Machine-learning estimates, not calculations

crystal, theory, work of separation [J/m²]
hexagonal NbSe2(0001) grown on hexagonal NbN(10-10), ML-r2SCAN+rVV10, 0.6